SnTi2O6 (Pnma), Vac_O; ML-r2SCAN with HSE06 band edges (remark: further charges may be stable); (+1/0) donor level above the valence band: 3.5 eV
RbTmO2 (R-3m), Tc on Tm's site; ML-r2SCAN with HSE06 band edges (remark: further charges may be stable; 4f levels left out); (+1/0) donor level above the valence band: 2.7 eV
RhCuO2 (R-3m), Ni_Cu; ML-r2SCAN with HSE06 band edges (remark: further charges may be stable); (+1/0) donor level above the valence band: 0.8 eV
Ga3Dy5O12 (Ia-3d), Vac_O; ML-r2SCAN with HSE06 band edges (remark: further charges may be stable; 4f levels left out); (+1/0) donor level above the valence band: 3.2 eV
Pt2ZrO6 (P-31m), O vacancy; ML-HSE (remark: further charges may be stable); (+1/0) donor level above the valence band: 1.0 eV
Ti2Sr3O7 (I4/mmm), Nb_Ti; ML-r2SCAN with HSE06 band edges (remark: further charges may be stable); (+1/0) donor level above the valence band: 3.5 eV
Ba2OS (Pmmn), F_O; ML-r2SCAN+rVV10 with HSE06 band edges (remark: further charges may be stable); (+1/0) donor level above the valence band: 3.1 eV
Ta3LiO8 (Cmcm), Vac_O; ML-DD-RSH-CAM (remark: further charges may be stable); (+1/0) donor level above the valence band: 5.3 eV
W2O11P2 (Pnma), Nb_W; ML-r2SCAN with HSE06 band edges (remark: further charges may be stable); (+1/0) donor level above the valence band: 1.3 eV
HfKS2F (P21/m), Cl_S; ML-r2SCAN with HSE06 band edges (remark: further charges may be stable); (+1/0) donor level above the valence band: 2.7 eV
HgPuP2O8 (C2/m), Mo_Pu; ML-r2SCAN with HSE06 band edges (remark: further charges may be stable); (+1/0) donor level above the valence band: 2.0 eV
HfBaP2 (I-42d), O_P; ML-HSE (remark: further charges may be stable); (+1/0) donor level above the valence band: 1.5 eV
CaC2O4 (Pmna), interstitial H; ML-DD-RSH-CAM (remark: further charges may be stable); (+1/0) donor level above the valence band: 5.2 eV
Hf4Ag10O13 (P-1), Cl_O; ML-r2SCAN with HSE06 band edges (remark: further charges may be stable); (+1/0) donor level above the valence band: 1.9 eV
RhSnS (P21/c), Cl on S's site; ML-HSE (remark: further charges may be stable); (+1/0) donor level above the valence band: 0.4 eV
Cd3Se2S (Cmc21), Cl_S; ML-HSE (remark: further charges may be stable); (+1/0) donor level above the valence band: 1.8 eV